Estimates, from a fitted model

For each compound: ML-estimated characteristic Debye temperature [kelvin]; ML-estimated volume per atom [Å³/atom]; ML-estimated bulk modulus K [GPa]
Er0.1Zr1.9Sb, 260, 22.4, 105
Bi3IrMn (#65), 109, 25.2, 47.9
EuOs4P12, 466, 15.58, 181
CrAs0.47Sb0.53, 344, 17.66, 94
Lu0.95Y0.05Ga3, 241, 18.30, 78
LaPPd3, 226, 17.81, 118
CdSb2Sn, 197, 33.9, 47.9
Sb2Rh3, 273, 16.88, 161
SSi2, 408, 20.4, 39.0
ZrAsS, 387, 18.64, 114
Cr5Ga2P, 443, 12.92, 138
SrAl0.9Ga0.1Si, 317, 24.7, 53
Sb6Tm5Yb, 222, 28.5, 66
P4V5, 561, 13.51, 146
MoOPr (#189), 321, 16.96, 136
AuCu4Eu, 245, 15.95, 100
Co0.45Pt1.55, 273, 14.19, 250
Ni2N, 411, 9.53, 203
As4Cu7Se, 248, 15.57, 92
BiEuNa, 170, 32.9, 28.0
HfAl1.1Rh0.9, 275, 16.82, 154
LiCl0.04Br0.96, 260, 20.9, 26.8
Ir0.58Cu0.018Rh0.342Se2, 230, 19.03, 112
LaCu3Ta4O12, 425, 12.06, 173